Estimates for ideal, clean interfaces

| crystal | functional | remark | result |
|---|---|---|---|
| orthorhombic Ag₂SiO₃(011)/rhombohedral RbYS₂(101̄4) | ML-predicted r2SCAN+rVV10 | - | ideal work of separation (W_sep) 1.22 J/m^2 |
| tetragonal Sn(100)/cubic YbHg(110) | ML-predicted r2SCAN+rVV10 | - | ideal work of separation (W_sep) 1.72 J/m^2 |
| tetragonal Zr₂Ni(110)/rhombohedral NiTiO₃(101̄1) | ML-predicted r2SCAN+rVV10 | this method failed a lab check: work of separation | ideal work of separation (W_sep) 3.28 J/m^2 |
| Au(001) on top of NbN(001) | ML-predicted r2SCAN+rVV10 | this method has passed no lab check, and failed one on pairs that react | separation work 1.95 J/m^2 |
| cubic NiAl(110)/trigonal GeO₂(011̄1) | ML-predicted r2SCAN+rVV10 | this method failed a lab check: work of separation | ideal work of separation (W_sep) 2.19 J/m^2 |
| hexagonal LiPd(101̄1)/orthorhombic NiSi(001) | ML-predicted r2SCAN+rVV10 | - | ideal work of separation (W_sep) 2.85 J/m^2 |
| NaTl-type LiGa(111)/cubic LuMg(100) | ML-predicted r2SCAN+rVV10 | - | ideal work of separation (W_sep) 1.89 J/m^2 |
| half-Heusler ZrCoBi(110)/perovskite LaLuO₃(001) | ML-predicted r2SCAN+rVV10 | - | ideal work of separation (W_sep) 2.14 J/m^2 |